Surrogate-model predictions (not first-principles results):

At the ML-DFT (r2SCAN) level, potassium dithioferrate (#57) shows a vibrational free energy (50 K) of 34.1 meV/atom. At the ML-r2SCAN+U level, ScDy2SbS6 (#146) shows a vibrational free energy (50 K) of 33.0 meV/atom. At the ML-r2SCAN+rVV10 level, thallic sulfide (#164) shows a vibrational free energy (50 K) of 23.9 meV/atom. According to ML-r2SCAN+U, KRbNiO4 (#88) has a vibrational free energy (50 K) of 54.7 meV/atom. At the ML-DFT (r2SCAN) level, Zn7Cu7Si9Ag7Sb23 (#123) shows a vibrational free energy (50 K) of 25.2 meV/atom. At the ML-r2SCAN+rVV10 level, Ac4N2S3 (#12) shows a vibrational free energy (50 K) of 35.9 meV/atom. At the ML-r2SCAN+rVV10 level, Cs2NaAs (#194) shows a vibrational free energy (50 K) of 12.6 meV/atom. At the ML-r2SCAN+rVV10 level, HgBe2Te3 (#119) shows a vibrational free energy (50 K) of 36.7 meV/atom. According to ML-r2SCAN+rVV10, LiCu3P2Pb6S13 (#83) has a vibrational free energy (50 K) of 33.6 meV/atom. At the ML-DFT (r2SCAN) level, RbPrCdS3 (#63) shows a vibrational free energy (50 K) of 27.2 meV/atom. According to ML-r2SCAN+U, Lu2Ru2O7 (#1) has a vibrational free energy (50 K) of 64.8 meV/atom. According to ML-r2SCAN+U, TiMn9Zn3Cu8Se6O12 (P212121) has a vibrational free energy (50 K) of 44.0 meV/atom. According to ML-r2SCAN+rVV10, RbGaCl4 (Pnna) has a vibrational free energy (50 K) of 27.1 meV/atom. At the ML-DFT (r2SCAN) level, Ir3Cu7 (#229) shows a vibrational free energy (50 K) of 29.6 meV/atom. According to ML-r2SCAN+rVV10, AgAlSnTe4 (#82) has a vibrational free energy (50 K) of 21.8 meV/atom. At the ML-r2SCAN+rVV10 level, ordered Sr0.75Ca0.25Se (#65) shows a vibrational free energy (50 K) of 23.1 meV/atom. At the ML-DFT (r2SCAN) level, SrPbSi2O6 (#164) shows a vibrational free energy (50 K) of 78.9 meV/atom. At the ML-DFT (r2SCAN) level, LuCaO4 (P2/c) shows a vibrational free energy (50 K) of 60.3 meV/atom. At the ML-r2SCAN+rVV10 level, Mg4Te3Se (Pmm2) shows a vibrational free energy (50 K) of 29.7 meV/atom. According to ML-DFT (r2SCAN), BaCa2MgSi2O8 (#164) has a vibrational free energy (50 K) of 76.0 meV/atom. At the ML-DFT (r2SCAN) level, AlIr2 (Cmcm) shows a vibrational free energy (50 K) of 34.8 meV/atom. According to ML-DFT (r2SCAN), YB2 (P6/mmm) has a vibrational free energy (50 K) of 75.7 meV/atom. At the ML-DFT (r2SCAN) level, YSc3O6 (#146) shows a vibrational free energy (50 K) of 66.0 meV/atom. At the ML-DFT (r2SCAN) level, Cs2GaMn(CN)6 (#14) shows a vibrational free energy (50 K) of 92.6 meV/atom.